Estimated by a model fitted to DFT

Mo2N(100) (I41/amd) on top of ThRh3(110) (Pm-3m) / ML-predicted r2SCAN+rVV10 / work of interfacial separation 4 J/m2
Cu3Au(110) (Pm-3m) on top of SrNb2O6(010) (P21/c) / ML-predicted r2SCAN+rVV10 (remark: this method failed a lab check: work of separation) / work of interfacial separation 1 J/m2
Rh(111) (Fm-3m) on top of BaMg2Bi2(10-11) (P-3m1) / ML-predicted r2SCAN+rVV10 (remark: this method failed a lab check: work of separation) / work of interfacial separation 2 J/m2
Cmcm HfGe2(021) on Cmcm TaB(111) / ML-predicted r2SCAN+rVV10 / work of interfacial separation 2.9 J/m2